{"formula": "orthorhombic Ta6Os5Pt", "sg": "Immm, no. 71", "xc": "ML-DFT (r2SCAN)", "real relative permittivity (n² − k²) at 633 nm": 11}
{"formula": "MgCa2Zn2", "sg": "P4/mbm", "xc": "ML-DFT (r2SCAN)", "real relative permittivity (n² − k²) at 633 nm": -13}
{"formula": "cubic Y6Mn9Ag3C7", "sg": "F-43m, no. 216", "xc": "ML-DFT (r2SCAN)", "real relative permittivity (n² − k²) at 633 nm": 3}
{"formula": "Pd3Sn4As", "sg": "Cmmm", "xc": "ML-DFT (r2SCAN)", "real relative permittivity (n² − k²) at 633 nm": -15}
{"formula": "tetragonal BaAg5S8", "sg": "I-4, no. 82", "xc": "ML-DFT (r2SCAN)", "real relative permittivity (n² − k²) at 633 nm": 4}
{"formula": "RuNiSi2", "sg": "P2/c", "xc": "ML-DFT (r2SCAN)", "real relative permittivity (n² − k²) at 633 nm": 12}
{"formula": "rhombohedral BaHf2Co4", "sg": "R-3m, no. 166", "xc": "ML-DFT (r2SCAN)", "real relative permittivity (n² − k²) at 633 nm": 2}
{"formula": "orthorhombic Pr2AgSi3", "sg": "Imm2, no. 44", "xc": "ML-DFT (r2SCAN)", "real relative permittivity (n² − k²) at 633 nm": 2}
{"formula": "tetragonal La4Sc2Te", "sg": "I-42d, no. 122", "xc": "ML-r²SCAN+rVV10", "real relative permittivity (n² − k²) at 633 nm": -9}
{"formula": "orthorhombic ScSiB3", "sg": "Cmcm, no. 63", "xc": "ML-DFT (r2SCAN)", "real relative permittivity (n² − k²) at 633 nm": 4}
{"formula": "tetragonal CeTi9Al2", "sg": "P4/mmm, no. 123", "xc": "ML-DFT (r2SCAN)", "real relative permittivity (n² − k²) at 633 nm": -4}
{"formula": "YIn4Cu36Mo14", "sg": "P4/mmm", "xc": "ML-DFT (r2SCAN)", "real relative permittivity (n² − k²) at 633 nm": -4}
{"formula": "orthorhombic CaZrZn", "sg": "Cmcm, no. 63", "xc": "ML-DFT (r2SCAN)", "real relative permittivity (n² − k²) at 633 nm": -3}
{"formula": "cubic Ce3FeGeN6", "sg": "F-43m, no. 216", "xc": "ML-DFT (r2SCAN)", "real relative permittivity (n² − k²) at 633 nm": 8}
{"formula": "Ti3VAl2C2", "sg": "P3m1", "xc": "ML-DFT (r2SCAN)", "real relative permittivity (n² − k²) at 633 nm": 6}
{"formula": "Hf2Pd3", "sg": "Cmcm", "xc": "ML-DFT (r2SCAN)", "real relative permittivity (n² − k²) at 633 nm": 2}